Predictions of a model fitted to DFT:

Task: estimate the ML-HSE06 + spin-orbit coupling result for the junction between ZnSe and CdxMg1−xSe (x = 0.6875) (substrate: Si0.25Ge0.75(001)) (remark: this method failed a lab check).
Answer: barrier height for electrons going from ZnSe to Cd0.6875Mg0.3125Se -0.48 eV

Task: estimate the ML-HSE06 + spin-orbit coupling result for the junction between Si1−xSnx (x = 0.03125) and Si1−xGex (x = 0.75) (substrate: Si0.5Ge0.5(001)) (remark: this method failed a lab check).
Answer: barrier height for electrons going from Si0.96875Sn0.03125 to Si0.25Ge0.75 0.52 eV

Task: estimate the ML-HSE06 + spin-orbit coupling result for the junction between CdSe1−xTex (x = 0.3125) and CdTe (substrate: CdTe(001)) (remark: this method failed a lab check).
Answer: barrier height for electrons going from CdSe0.6875Te0.3125 to CdTe 0.50 eV

Task: estimate the ML-HSE06 + spin-orbit coupling result for In0.4375Ga0.5625Sb/In0.25Al0.75Sb on InAs0.625P0.375(001) (remark: this method failed a lab check).
Answer: barrier height for electrons going from In0.4375Ga0.5625Sb to In0.25Al0.75Sb 0.34 eV

Task: estimate the ML-HSE06 + spin-orbit coupling result for Al0.25Ga0.75As/GaAs0.625P0.375 on In0.25Ga0.75As(001) (remark: this method failed a lab check).
Answer: barrier height for electrons going from Al0.25Ga0.75As to GaAs0.625P0.375 0.01 eV

Q: What does ML-HSE06 + spin-orbit coupling give for the junction between In0.5Al0.125Ga0.375As and InxAl1−xAs (x = 0.4375) (substrate: InP(110)) (remark: this method failed a lab check)?
A: The barrier height for electrons going from In0.5Al0.125Ga0.375As to In0.4375Al0.5625As is 0.45 eV.

Q: What does ML-HSE06 + spin-orbit coupling give for In0.9375Ga0.0625As0.9375Sb0.0625/AlAs0.0625Sb0.9375 on GaP(001) (remark: this method failed a lab check)?
A: The barrier height for electrons going from In0.9375Ga0.0625As0.9375Sb0.0625 to AlAs0.0625Sb0.9375 is 0.36 eV.

Q: What does ML-HSE06 + spin-orbit coupling give for the junction between InxAl1−xP (x = 0.6875) and Si0.125Ge0.75Sn0.125 (substrate: GaAs(110)) (remark: this method failed a lab check)?
A: The barrier height for electrons going from In0.6875Al0.3125P to Si0.125Ge0.75Sn0.125 is -0.37 eV.

Task: estimate the ML-HSE06 + spin-orbit coupling result for the junction between InAs and GaAs1−xSbx (x = 0.75) (substrate: InAs(110)) (remark: this method failed a lab check).
Answer: barrier height for electrons going from InAs to GaAs0.25Sb0.75 0.55 eV

Q: What does ML-HSE06 + spin-orbit coupling give for the junction between AlP1−xSbx (x = 0.875) and InxGa1−xAs (x = 0.25) (substrate: InAs(001)) (remark: this method failed a lab check)?
A: The barrier height for electrons going from AlP0.125Sb0.875 to In0.25Ga0.75As is -1.14 eV.

Task: estimate the ML-HSE06 + spin-orbit coupling result for the junction between Si1−xSnx (x = 0.09375) and InxGa1−xAs (x = 0.1875) (substrate: GaAs(001)) (remark: this method failed a lab check).
Answer: barrier height for electrons going from Si0.90625Sn0.09375 to In0.1875Ga0.8125As 0.23 eV

Task: estimate the ML-HSE06 + spin-orbit coupling result for the junction between Si1−xGex (x = 0.625) and Si0.0625Ge0.84375Sn0.09375 (substrate: Si0.5Ge0.5(001)) (remark: this method failed a lab check).
Answer: barrier height for electrons going from Si0.375Ge0.625 to Si0.0625Ge0.84375Sn0.09375 0.06 eV

Task: estimate the ML-HSE06 + spin-orbit coupling result for the junction between Si and Si1−xGex (x = 0.28125) (substrate: Si0.5Ge0.5(110)) (remark: this method failed a lab check).
Answer: barrier height for electrons going from Si to Si0.71875Ge0.28125 0.16 eV

Q: What does ML-HSE06 + spin-orbit coupling give for the junction between Zn0.375Cd0.625S0.4375Te0.5625 and Cd0.0625Mg0.9375Se0.9375Te0.0625 (substrate: Hg0.6875Zn0.3125Se(001)) (remark: this method failed a lab check)?
A: The barrier height for electrons going from Zn0.375Cd0.625S0.4375Te0.5625 to Cd0.0625Mg0.9375Se0.9375Te0.0625 is 0.58 eV.

Q: What does ML-HSE06 + spin-orbit coupling give for the junction between Ge1−xSnx (x = 0.0625) and Si (substrate: GaAs0.5Sb0.5(001)) (remark: this method failed a lab check)?
A: The barrier height for electrons going from Ge0.9375Sn0.0625 to Si is -0.40 eV.

Q: What does ML-HSE06 + spin-orbit coupling give for Al0.625Ga0.375As0.9375Sb0.0625/In0.25Ga0.75As0.375P0.625 on Si0.1875Ge0.8125(001) (remark: this method failed a lab check)?
A: The barrier height for electrons going from Al0.625Ga0.375As0.9375Sb0.0625 to In0.25Ga0.75As0.375P0.625 is -0.15 eV.

Task: estimate the ML-HSE06 + spin-orbit coupling result for the junction between InxGa1−xAs (x = 0.6875) and In0.3125Al0.6875As0.625Sb0.375 (substrate: GaAs(001)) (remark: this method failed a lab check).
Answer: barrier height for electrons going from In0.6875Ga0.3125As to In0.3125Al0.6875As0.625Sb0.375 0.70 eV

Task: estimate the ML-HSE06 + spin-orbit coupling result for Hg0.375Mg0.625Te/InSb on Zn0.125Cd0.875Te(001) (remark: this method failed a lab check).
Answer: barrier height for electrons going from Hg0.375Mg0.625Te to InSb -0.46 eV

Task: estimate the ML-HSE06 + spin-orbit coupling result for the junction between GaAs1−xPx (x = 0.6875) and In0.3125Al0.6875As0.0625P0.9375 (substrate: GaAs0.625P0.375(001)) (remark: this method failed a lab check).
Answer: barrier height for electrons going from GaAs0.3125P0.6875 to In0.3125Al0.6875As0.0625P0.9375 -0.29 eV

Q: What does ML-HSE06 + spin-orbit coupling give for In0.0625Al0.9375P/GaAs on AlP(001) (remark: this method failed a lab check)?
A: The barrier height for electrons going from In0.0625Al0.9375P to GaAs is 0.48 eV.

Q: What does ML-HSE06 + spin-orbit coupling give for Si0.40625Ge0.5Sn0.09375/Si on Ge(001) (remark: this method failed a lab check)?
A: The barrier height for electrons going from Si0.40625Ge0.5Sn0.09375 to Si is -0.67 eV.

Q: What does ML-HSE06 + spin-orbit coupling give for the junction between Al0.4375Ga0.5625As0.375P0.625 and InxGa1−xP (x = 0.625) (substrate: GaP(001)) (remark: this method failed a lab check)?
A: The barrier height for electrons going from Al0.4375Ga0.5625As0.375P0.625 to In0.625Ga0.375P is -0.02 eV.

Task: estimate the ML-HSE06 + spin-orbit coupling result for the junction between AlxGa1−xSb (x = 0.9375) and GaAs (substrate: InAs(001)) (remark: this method failed a lab check).
Answer: barrier height for electrons going from Al0.9375Ga0.0625Sb to GaAs -1.11 eV

Task: estimate the ML-HSE06 + spin-orbit coupling result for the junction between AlP and In0.375Al0.625As0.9375P0.0625 (substrate: InP(110)) (remark: this method failed a lab check).
Answer: barrier height for electrons going from AlP to In0.375Al0.625As0.9375P0.0625 0.35 eV